Surrogate-model predictions

{"compound": "I41md NbAs(101) on P-6m2 MoP(10-10)", "method": "ML-predicted r2SCAN+rVV10", "work per unit area to separate the interface into two free surfaces [J m-2]": 2.37}
{"compound": "P-62m Pd2Si(10-10) on F-43m BeS(110)", "method": "ML-predicted r2SCAN+rVV10", "remark": "this method failed a lab check: work of separation", "work per unit area to separate the interface into two free surfaces [J m-2]": 0.76}
{"compound": "Fm-3m Rh(111) on Fd-3m Bi2Ru2O7(100)", "method": "ML-predicted r2SCAN+rVV10", "work per unit area to separate the interface into two free surfaces [J m-2]": 1.82}
{"compound": "I4/mmm WSi2(101) on P4mm BaTiO3(100)", "method": "ML-predicted r2SCAN+rVV10", "remark": "this method failed a lab check: work of separation", "work per unit area to separate the interface into two free surfaces [J m-2]": 1.81}
{"compound": "Fm-3m Co2MnGa(110) on P63/mcm Hf5Si3(10-10)", "method": "ML-predicted r2SCAN+rVV10", "work per unit area to separate the interface into two free surfaces [J m-2]": 4.16}
{"compound": "trigonal Co2AlSi2 (11-20)/orthorhombic Mo2C (010) junction", "method": "ML-predicted r2SCAN+rVV10", "work per unit area to separate the interface into two free surfaces [J m-2]": 3.85}
{"compound": "cubic Cu (111)/cubic CaO (100) junction", "method": "ML-predicted r2SCAN+rVV10", "remark": "this method failed a lab check: work of separation", "work per unit area to separate the interface into two free surfaces [J m-2]": 0.79}
{"compound": "Pm-3m SrTl(110) on I4/mmm Pt2Si(100)", "method": "ML-predicted r2SCAN+rVV10", "work per unit area to separate the interface into two free surfaces [J m-2]": 2.7}